Output of a DFT surrogate for possibly hypothetical materials (not simulated directly):

With ML-r2SCAN meta-GGA, we obtain for Ba8HfAl4O20 (C2/m) a static permittivity of 17.8.

With ML-r2SCANh, we obtain for hexagonal Li4In2Cu3ClO9 (P6_3/mmc, #194) a static permittivity of 11.2.

Calculations on HfSe3 (P21/m) with ML-r2SCAN and r2SCAN+rVV10 yield a static permittivity of 12.7.

With ML-r2SCAN meta-GGA, we obtain for monoclinic GeSiAs2 (Pm, #6) a static permittivity of 8.4.

Calculations on monoclinic tribarium tungstate (C2/m, #12) with ML-PBEsol+U yield a static permittivity of 30.8.

Calculations on rhombohedral SrMg2(AsO4)2 (R-3, #148) with ML-r2SCAN+U, with HSE06's ε∞ yield a static permittivity of 13.7.

With ML-r2SCAN meta-GGA, we obtain for monoclinic CdSiAsP (C2/m, #12) a static permittivity of 12.8.

With ML-r2SCAN and r2SCAN+rVV10, we obtain for orthorhombic ThS5 (Pca2_1, #29) a static permittivity of 9.2.